Estimates, from a fitted model

For each compound: ML-estimated energy gap [eV]; ML-estimated mean atomic volume [Å³ per atom]; ML-estimated bulk modulus [GPa]
CuGa0.51Cr0.49O2 (space group R-3m, rhombohedral): 2.96 11.05 170
BaSr0.05Mn0.95O3: 2.36 13.23 108
CaKF3: 10.86 16.75 50
Ba0.2Cu1.8As2O7: 2.89 12.66 58
TbAgI4: 2.95 37.1 17.8
Ti4Ba2O9F2: 3.20 12.93 110
Ca0.2Pb0.8Se (space group Fm-3m, cubic): 0.62 28.4 53
PtS0.96O0.04: 1.03 18.04 135
PrRbGeTe4: 1.14 36.5 17.7
NaLa2RbSe4: 2.98 31.0 34.5
Cs3Ta2AsSe11: 1.48 31.2 16.5
ErAgS2: 2.50 22.2 65
Pb2Y4I2O7: 3.23 18.90 59
Cu2Zn3Sr6Si6S23: 3.15 22.5 51
Al3C2I11: 3.36 38.6 10.4
B0.01Ga0.99As: 1.41 22.5 76
Ga6Fe3AgTe14: 0.83 29.0 34.7
Cd0.9Mg0.1S0.96Se0.04: 2.58 24.8 60
Mg0.32Cd0.68Se: 2.51 27.2 51
Mn2Y3Na3O10: 2.11 12.28 117
IrK4O4: 1.05 18.89 36.0
LiIn0.1Ga0.9S2: 3.85 20.2 48.4
GaOF: 6.11 10.78 128
NdLiO2: 5.08 12.90 108